SrGeRu2O8 in Pbam / ML-r2SCAN / estimated Eg (direct) 0.69 eV
Sc4Ge3O12 in Pnma / ML-HSE06 / estimated Eg (direct) 5.74 eV